Surrogate-model predictions (not calculations):

Crystal	Symmetry	Functional	ε_2 at 1 eV excluding the intraband (Drude) term
TaReB	#63	ML-r²SCAN	21.3
BaCa4Ag2	#11	ML-r²SCAN	27.4
La3Sn2PtIn3	#189	ML-r²SCAN	23.3
YTa6Nb4In5	#90	ML-r²SCAN	37.1
La2YScP4	#10	ML-r²SCAN	9.1
WCoRh2	#123	ML-r²SCAN	50.7
PdB5Au6	#71	ML-r²SCAN	29.1
Mn3Zn3In8Ga3Pt5	#111	ML-r²SCAN	37.8